# Machine-learning estimates (not first-principles results)

Li5Te2PPb3O17 [C2/c]; ML-r2SCAN shifted to the HSE06 gap; onset of direct absorption at 10 per μm 4.48 eV
Al2OF3 [Cmcm]; ML-r2SCAN+U shifted to the HSE06 gap; onset of direct absorption at 10 per μm 4.53 eV
C24H36N2S6 [P-1]; ML-r2SCAN+rVV10 shifted to the HSE06 gap; onset of direct absorption at 10 per μm 2.51 eV
Cs2EuI2Br2 [I4/mmm]; ML-r2SCAN+rVV10 shifted to the HSE06 gap; onset of direct absorption at 10 per μm 4.49 eV
ordered SbSe0.5S2.5 [Cmcm]; ML-r2SCAN+rVV10 shifted to the HSE06 gap; onset of direct absorption at 10 per μm 1.43 eV
N7H8Cl2O4 [C2]; ML-r2SCAN+rVV10 shifted to the HSE06 gap; onset of direct absorption at 10 per μm 3.75 eV
TiAl2V3InSi3O15 [Cmm2]; ML-r2SCAN+U shifted to the HSE06 gap; onset of direct absorption at 10 per μm 2.70 eV
Li2BaGeSeS3 [Cm]; ML-r2SCAN shifted to the HSE06 gap; onset of direct absorption at 10 per μm 4.39 eV
SmCrPuO6 [P-31c]; ML-r2SCAN+U shifted to the HSE06 gap; onset of direct absorption at 10 per μm 2.51 eV
Tm3CuMo2O12 [P-1]; ML-r2SCAN+U shifted to the HSE06 gap; onset of direct absorption at 10 per μm 2.93 eV
WOF3 [C2/m]; ML-r2SCAN+U shifted to the HSE06 gap; onset of direct absorption at 10 per μm 1.66 eV
Na2CdTiO4 [I-4]; ML-r2SCAN shifted to the HSE06 gap; onset of direct absorption at 10 per μm 5.28 eV